Estimates, from a fitted model

Columns: ML-estimated volume per atom [Å^3]; ML-estimated bulk modulus B [GPa]
PrRbS₂O₈: 13.93 52
K₂SrH₁₄O₂: 11.87 16.2
HLaAs₄S₁₂: 23.9 20.5
Hf₃Cs₂OF₁₂: 15.52 52
Al₃ScSr₃O₉ (R3̄, #148): 13.79 106
double perovskite ErNaCs₂Br₆: 35.7 17.2
Ce2Hf3Bi4: 26.5 77
YbSO₄Cl: 14.90 49.6
ZnCl₂O₆: 14.31 20.9
YNa₃S₃: 22.9 39.2
RuCd₉Ce: 21.7 68
Cu₂NbLaBa₂O₈: 13.56 113
Fe2As2H9NO11: 9.80 42.2
CaGa2F8: 13.35 55
Pb₂RuTa₂S₈Cl: 22.2 39.0
Hg₂RhSr: 22.8 66
Co₄HoB: 12.39 168
SrPOs: 21.1 84
Cs2Y2V2HO10: 16.26 52
Pt₂Cu₃Zn₃Mg₆O₁₆: 10.47 152
Ru₂PrK₅OF₁₄: 15.70 40.5
VMn₂Ge: 12.92 137
GdSr₂GeO₆: 13.69 140
Hf₀.₉₈Ti₀.₀₂O₂: 11.40 194